Calculated results with some random noise added

beta-Ga2O3 in C2/m, Ge on Ga's site next to Sn on Ga's site by approximate HSE -> binding energy (positive if they attract) (Fermi level at the host's own trapped hole's level) -0.47 eV
ZnGaInO4 in P2/m, Si–H defect pair (Si(Ga)–H(i)), ordered alloy structure by approximate HSE -> binding energy (positive if they attract) (between neutral defects) 0.44 eV
alpha-SnO in P4/nmm, In on Sn's site next to N on O's site by approximate HSE -> binding energy (positive if they attract) (Fermi level at the valence band's top) 0.05 eV
Si, Au–N defect pair (Au(Si)–N(Si)) by approximate HSE -> binding energy (positive if they attract) (between neutral defects) 1.32 eV
monoclinic HfO2, Mg–N defect pair (Mg(Hf)–N(O)) by approximate HSE -> binding energy (positive if they attract) (Mg_Hf(-2) + N_O(-1) → Mg_Hf–N_O(-3)) -0.89 eV
AlN, Ge–vacancy defect pair (Ge(Al)–Va(N)) by approximate HSE -> binding energy (positive if they attract) (Ge_Al(+1) + v_N(0) → Ge_Al–v_N(+1)) 1.14 eV
rhombohedral LaAlO3 in R-3c, vacancy of O next to interstitial H by approximate HSE (remark: the atom fills the vacancy) -> binding energy (positive if they attract) (between neutral defects) 3.75 eV
diamond (C), P–S defect pair (P(C)–S(C)) by approximate HSE -> binding energy (positive if they attract) (P_C(0) + S_C(-1) → P_C–S_C(-1)) 2.09 eV